Properties predicted by machine learning

ML-r²SCAN run on V4GaAcN2 in P-6m2 finished: plasma frequency = 2.47 eV
ML-r2SCAN+rVV10 run on BaZn2Ag9Pd8 in Fmmm finished: shear modulus = 37.4 GPa
ML-DD-RSH-CAM run on ZnP8 in P-1, V_{P} defect (remark: further charges may be stable) finished: transition level above valence band (+1/0) = 0.30 eV
ML-HSE06 run on Cu2SnSeS2 in Imm2 finished: estimated band gap = 0.58 eV
ML-HSE06 run on NbClO6 in R-3 finished: estimated band gap = 3.48 eV
ML-r2SCAN+rVV10 run on Si32.5Al1O66.5 glass (remark: a learned potential made the glass) finished: density = 2.22 g/cm³
ML-r²SCAN run on Zr3AuN in Cmcm finished: energy of formation = -1.15 eV per atom
ML-r²SCAN run on P2BeO4 in Fddd, (111) surface finished: surface energy = 0.13 J/m²
ML-r²SCAN run on SrPtAl2Ge in I4mm finished: bulk modulus = 86 GPa
ML-HSE06 run on BaMgAsF in P4/nmm, Li on Mg's site (remark: further charges may be stable) finished: transition level above valence band (0/-1) = 0.13 eV
ML-r2SCAN+rVV10 run on CaPr2ScAs4 in I4mm, (001) face finished: surface energy = 0.76 J/m²
ML-r2SCAN+rVV10 with HSE06 band edges run on Bi (0001) on CdF2 (111) finished: electron barrier = 0.45 eV